* tetragonal AcLa₇In₈Co₂Ni₁₄N₈ (P4mm): ML-r2SCAN meta-GGA estimated band gap 0.00 eV
* Co(0001) on BaSO4(100) (baryte structure): ML-r2SCAN+rVV10 with HSE06 band edges electron barrier 3.27 eV
* Sr6Dy2U5O23 (Cmce), (110) surface: ML-r2SCAN meta-GGA (remark: 4f levels left out) ionization energy 2.95 eV
* tetragonal AgInS₂(103)/trigonal Pr₂O₃(0001) heterojunction: ML-r2SCAN+rVV10 with HSE06 band edges (remark: 4f levels left out) valence offset (film less substrate) 1.18 eV
* HfNi₂Ga on a CdSe(000-1) substrate: ML-r2SCAN meta-GGA interface energy -0.11 J/m²
* (11-1) monoclinic Ra₃HgGe₄Se₁₂ surface (C2/m): ML-r2SCAN meta-GGA ionization energy 5.22 eV
* orthorhombic Sr₃GeSe₄ (Pmn2₁): ML-r2SCAN meta-GGA mean electron effective mass 0.48 m_e
* orthorhombic Ni₆Te₂Au₃O₁₈ (P2₁2₁2₁): ML-r2SCAN+U (remark: without LO-TO splitting) highest zone-center phonon frequency 731 cm-1